Rough figures, taken from calculations and perturbed at random

approximate HSE06 gives the ($\mathrm{W_{Hf}}$ + $\mathrm{S_{O}}$) complex in monoclinic HfO$_2$ (remark: a level of S_O–W_Hf may be missing) a transition level (4+/2+) above E$_v$ of 1.47 eV. approximate HSE06 predicts that the ($\mathrm{H_{i}}$ + $\mathrm{P_{N}}$) complex in wurtzite GaN (P6$_3$mc) has a transition level (+/-) above E$_v$ of 2.52 eV. approximate HSE06 gives the ($\mathrm{O_{i}}$ + $\mathrm{V_{Si}}$) complex in diamond cubic Si an acceptor level (0/-) above E$_v$ of 0.79 eV. approximate HSE06 predicts that the ($\mathrm{H_{i}}$ + $\mathrm{Ga_{Al}}$) complex in sapphire (Al$_2$O$_3$) has a transition level (+/-) above E$_v$ of 4.82 eV. approximate HSE06 gives the ($\mathrm{Ti_{Si}}$ + $\mathrm{P_{Si}}$) complex in β-Si$_3$N$_4$ (P6$_3$/m) a transition level (0/2-) above E$_v$ of 3.87 eV. approximate HSE06 gives Mg on Si's site next to interstitial C in 4H-SiC (P63mc) (remark: Mg_Si–C_i can rearrange into a lower defect) a double acceptor level (-/2-) above E$_v$ of 2.55 eV. approximate HSE06 gives the ($\mathrm{H_{i}}$ + $\mathrm{V_{O}}$) complex in bixbyite Sc$_2$O$_3$ (remark: the atom fills the vacancy) a donor level (+/0) above E$_v$ of 5.16 eV.